Estimates, from a fitted model

For each compound: ML-estimated thermal conductivity [W/(m K)]; ML-estimated modulus of compression [GPa]; ML-estimated highest zone-centre phonon frequency [cm-1]; ML-estimated heat of formation [eV/atom]
FeHgRhO4 = 3.81, 158, 660, -1.13
AgBr0.7Cl0.3 = 0.67, 40.7, 120, -0.55
Ba0.06Ti0.94C0.96 = 28.0, 219, 660, -0.88
HfNiSb = 11.0, 131, 240, -0.67
Sr2.958Ni0.0006Co0.0024Fe0.099Al1.94Si3O12 = 4.67, 146, 1000, -3.40
hexagonal Ni12Bi7Tb2 (space group #174) = 8.2, 114, 250, -0.24
CsRbF2 = 0.89, 27.0, 170, -2.88
Cu0.18Rh0.05Ti0.95S2 = 1.45, 77, 420, -1.35
Al4Se3 = 2.00, 45.2, 400, -0.70
NbCoGe = 7.4, 204, 330, -0.50
Nd10Te14O = 0.90, 57, 210, -1.82
Cs3Rb4Ga3S8 = 0.70, 20.6, 380, -1.35
La2Ni0.9Zr0.1Au = 3.72, 57, 160, -0.54
ZrBr2.583I0.287 = 1.04, 16.2, 270, -1.58
Cd2Si = 7.4, 63, 210, 0.02
Ga5LiSe8 = 2.25, 39.8, 360, -0.86
Mg0.8Zn0.2O = 9.6, 158, 570, -2.85
CsEu(CoP)4 = 11.5, 59, 410, -0.75
Cu3VS3.75Te0.25 = 3.21, 47.8, 450, -0.62
orthorhombic BaNi5Si3 (space group #63) = 15.6, 120, 390, -0.56
ZnF = 5.6, 60, 380, -1.87
La3CrSb3As2 = 6.2, 72, 240, -1.09
LiTlSe2 = 1.42, 31.8, 350, -0.66
Ba0.89K0.11Fe2As2 = 2.47, 65, 270, -0.60